Fm-3m Rh(110) on Pnma LaYO3(100) was studied in ML-r2SCAN+rVV10 (remark: this method failed a lab check), where its work of separation equals 2.04 J/m².